| formula | space group | method | result |
|---|---|---|---|
| non-crystalline Se0.66S0.16Sb0.13Ge0.05 | - | an ML model of a learned potential | density 4.18 g/cm^3 |
| CdCuSi4O10 | P4/ncc | ML-r2SCAN and HSE06 | static relative permittivity 5.47 |